Approximate values from a learned model for real and hypothetical materials.

When the (11-21) surface of ScRh3B2 [P6/mmm] is calculated with ML-RPBE, the DFT-RPBE adsorption energy E_ads of H is -0.58 eV.
We ran ML-r2SCAN meta-GGA on a MgNi2Ga(110) slab [No. 225] and found that its Ead of N using r²SCAN is -0.46 eV.
We ran ML-RPBE on a Ni3(CO3)2(201) slab [No. 58] and found that its E_ads of CH3 (RPBE) is 1.12 eV.
We ran ML-RPBE on a KNdP4O12(012) slab [No. 4] and found that its E_ads of HCOO (RPBE) is -0.06 eV.